Rough figures, taken from calculations and perturbed at random

wurtzite GaN, nearest-neighbor pair of a fluorine interstitial and a lithium atom occupying a gallium site
functional: approximate HSE06
remark: Li_Ga–F_i(+1) can rearrange into a lower defect; Li_Ga–F_i can rearrange into a lower defect; F_i can rearrange into a lower defect
energy released by the reaction Li_Ga(0) + F_i(+1) → Li_Ga–F_i(+1): 2.31 eV

hafnon, HfSiO4, V_O defect immediately neighbouring one La atom in place of a host Hf atom
functional: approximate HSE06
binding energy associated with La_Hf(-1) + v_O(-2) → La_Hf–v_O(-3): -0.72 eV

α-Al2O3, substitutional Ca on the Al site paired with the Zr_Al substitutional defect at nearest-neighbour distance
functional: approximate HSE06
charge-conserving binding energy for Ca_Al(0) + Zr_Al(+1) → Ca_Al–Zr_Al(+1): 0.24 eV

wurtzite AlN, nearest-neighbor pair of substitutional silicon on the aluminum sublattice and boron at an aluminum site
functional: approximate HSE06
binding energy (positive if they attract) (between neutral defects): 0.37 eV

diamond cubic Si, H_i defect and the P_Si substitutional defect side by side
functional: approximate HSE06
binding energy (positive if they attract) (Fermi level at the valence band's top): -0.09 eV

quartz (SiO2) [P3221], C_O substitution paired with substitutional Zr on the Si sublattice
functional: approximate HSE06
remark: C_O–Zr_Si(+2) may not be converged
pair binding energy at total charge +2: 0.69 eV

HfO2 [Pca21], H_i-H_i pair
functional: approximate HSE06
energy lowering upon pairing, H_i(-1) + H_i(-1) → H_i–H_i(-2): 0.6 eV

zinc-blende ZnSe, N in place of one Se atom next to a V_Se vacancy
functional: approximate HSE06
binding energy (positive if they attract) (between neutral defects): 1.32 eV

CaF2 [Fm-3m], F_i-F_i complex
functional: approximate HSE06
charge-conserving binding energy for F_i(0) + F_i(0) → F_i–F_i(0): -0.11 eV

rock-salt MgO, nearest-neighbour pair of the Al-on-Mg substitution and substitutional Sc on the Mg site
functional: approximate HSE06
binding energy (positive if they attract) (Fermi level at the conduction band's bottom): 0.46 eV

hexagonal La2O3 [P-3m1], O vacancy and Hf on the La sublattice on neighbouring sites
functional: approximate HSE06
binding energy (positive if they attract) (Hf_La(+1) + v_O(0) → Hf_La–v_O(+1)): 0.01 eV

C [Fd-3m], complex of substitutional germanium on the carbon sublattice and interstitial carbon
functional: approximate HSE06
binding energy for Ge_C(0) + C_i(+1) → Ge_C–C_i(+1): 0.78 eV

c-In2O3, single N atom replacing O in the first coordination shell of one Mg atom in place of a host In atom
functional: approximate HSE06
binding energy for all-neutral constituents: 1.71 eV

HfZrO4 [Pc], La on Hf's site next to Sc on Hf's site, an ordered alloy
functional: approximate HSE06
equilibrium binding energy at the conduction band's bottom: -0.03 eV

cubic BAs [F-43m], Be on B's site next to Si on As's site
functional: approximate HSE06
binding energy (attraction positive) for Be_B(-1) + Si_As(-1) + 2 h⁺ → Be_B–Si_As(0): -0.03 eV

monoclinic ZrO2 [P21/c], Al_Zr-V_O complex
functional: approximate HSE06
binding energy (positive if they attract) (between neutral defects): 4.36 eV

CuAu-type InGaAs2, V_As-V_In pair, an ordered alloy
functional: approximate HSE06
remark: v_In can rearrange into a lower defect
binding energy (positive if they attract) (v_As(+1) + v_In(-1) → v_As–v_In(0)): 1.37 eV

sphalerite (ZnS), Ag on Zn's site next to Na on Zn's site
functional: approximate HSE06
defect-pair binding energy for Ag_Zn(+1) + Na_Zn(-1) → Ag_Zn–Na_Zn(0): 1.51 eV

cuprite Cu2O, Cl on O's site next to Cl on O's site
functional: approximate HSE06
pair binding energy for a Fermi level at mid-gap: 1.24 eV

zinc-blende GaAs, As on Ga's site next to C on As's site
functional: approximate HSE06
pair binding energy for a Fermi level at the valence band's top: 0.37 eV

zinc-blende GaP, nearest-neighbour pair of Si on the Ga sublattice and Si occupying one Ga site
functional: approximate HSE06
binding energy (positive if they attract) (Si_Ga(+1) + Si_Ga(+1) + 2 e⁻ → Si_Ga–Si_Ga(0)): 0.14 eV

bulk 2H-WSe2, vacancy on the tungsten site beside an O_Se substitution
functional: approximate HSE06
Fermi-level-dependent binding energy at the valence band's top: 0.67 eV

4H-SiC [P63mc], interstitial N as a nearest neighbour of interstitial N
functional: approximate HSE06
remark: N_i can rearrange into a lower defect
charge-neutral pair binding energy: 3.12 eV

β-Ga2O3 [C2/m], Mg substituting for Ga next to Fe occupying one Ga site
functional: approximate HSE06
binding energy (positive if they attract) (Fermi level at the conduction band's bottom): -0.34 eV